{"formula": "Au₄Al₄Ge", "sg": "I4/mmm", "xc": "ML-r²SCAN", "interband ε2 (1.5 eV)": 34.5}
{"formula": "GaRh₃Sc₂Ge₄", "sg": "P4̄m2", "xc": "ML-r²SCAN", "interband ε2 (1.5 eV)": 19.2}
{"formula": "La2CuSn6W2Au", "sg": "Fmmm", "xc": "ML-r²SCAN", "interband ε2 (1.5 eV)": 25.6}
{"formula": "Sn₄Zn₃CaBa₄", "sg": "I4̄m2", "xc": "ML-r²SCAN", "interband ε2 (1.5 eV)": 21.3}
{"formula": "La4Ge4IrPd", "sg": "C2/m", "xc": "ML-r²SCAN", "interband ε2 (1.5 eV)": 18.7}
{"formula": "Zn₃CuCa₂Ge₄", "sg": "P4̄m2", "xc": "ML-r²SCAN", "interband ε2 (1.5 eV)": 11.7}
{"formula": "Sn₂PtV₆", "sg": "P6̄2m", "xc": "ML-r²SCAN", "interband ε2 (1.5 eV)": 27.8}
{"formula": "Ni₆Sc₃Sb₈Te₄", "sg": "R3̄m", "xc": "ML-r²SCAN", "interband ε2 (1.5 eV)": 20.7}